Machine-learning estimates, not calculations

hexagonal lanthanum sesquioxide, pair made of an interstitial sodium atom and selenium substituting for oxygen (Na_i–Se_O) by ML-predicted hybrid DFT (HSE06) -> binding energy E_b (Se_O^•• + Na_i^• ⇌ (Se_O–Na_i)^•••, energy released on pairing) -0.04 eV
monoclinic HfO2 (space group P21/c), Li on Hf's site next to Sr on Hf's site by estimated hybrid DFT (HSE06) (remark: shallow levels aren't counted) -> acceptor level (−/0) above E_v 0.99 eV
monoclinic ZrO2 (space group P21/c), W on Zr's site next to Zn on Zr's site by ML-hybrid DFT (HSE06) (remark: shallow levels aren't counted) -> double donor level (+/2+) above E_v 0.79 eV
c-elemental silicon, pair made of an interstitial copper atom and substitutional nitrogen (Cu_i–N_Si) by ML-estimated hybrid DFT (HSE06) -> binding energy E_b (neutral defects, energy released on pairing) 1.62 eV
wurtzite beryllium monoxide, chromium diffusing interstitially, +3 charge state by estimated DFT (r2SCAN) -> migration barrier 2.18 eV
MgO (space group Fm-3m), Cu on Mg's site next to interstitial vanadium (V, which isn't a vacancy) by surrogate hybrid DFT (HSE06) (remark: shallow levels aren't counted) -> acceptor level (−/0) above E_v 5.96 eV
antiferrodistortive strontium titanium trioxide, pair made of sodium substituting for strontium and copper substituting for strontium (Na_Sr–Cu_Sr) by estimated hybrid DFT (HSE06) -> binding energy E_b (Cu_Sr^× + Na_Sr′ ⇌ (Cu_Sr–Na_Sr)′, energy released on pairing) -0.05 eV
sapphire (aluminum(III) oxide), pair made of an interstitial hydrogen atom and an interstitial beryllium atom (H_i–Be_i) by ML-estimated hybrid DFT (HSE06) -> binding energy E_b (Be_i^•• + H_i′ ⇌ (Be_i–H_i)^•, energy released on pairing) 2.78 eV